Neither calculated nor measured, every value below is a machine-learned model's estimate of what the named method would find. Some random noise has been added.

Turning to a single Ni atom replacing Ge directly beside H substituting for O in quartz-type GeO2, the ML-HSE06 association energy (energy released on pairing, with all species neutral) amounts to 2.0 eV.
System: a single Re atom replacing Hf next to interstitial O in HfO2 (Pca21); functional: ML-HSE06; binding energy (cost of moving the two defects far apart, all species neutral): 2.5 eV.
The ML-HSE06 prediction for the binding energy (drop in energy from two distant neutral defects to one neutral pair) of a defect pair in cuprite Cu2O with a single H atom replacing O next to the Co_i defect is 1.3 eV.
Method: ML-HSE06; property: pair binding energy (neutral charge states, negative if unbound); structure: the nearest-neighbour configuration of a single Si atom replacing As and interstitial Mo in GaAs (F-43m); value: about 1.3 eV.
For the nearest-neighbour configuration of an extra Au atom between lattice sites and an extra B atom between lattice sites in ZrO2, the pair binding energy (neutral charge states, negative if unbound) at the ML-HSE06 level of theory is 1.56 eV.
In the case of the first-neighbour pair formed by Be on the Hf sublattice and the V_Si defect in HfSiO4, the neutral-state binding energy from ML-HSE06 is 2.6 eV.
The ML-HSE06 binding energy (drop in energy from two distant neutral defects to one neutral pair) for a complex of Si at a site normally held by Ge and Li at an interstitial site at nearest-neighbour separation in rutile GeO2 is 1.0 eV.
ML-HSE06 neutral complex binding energy for an interstitial Ni atom and an interstitial Fe atom on neighbouring sites in Y2O3 (Ia-3): about 1.0 eV.
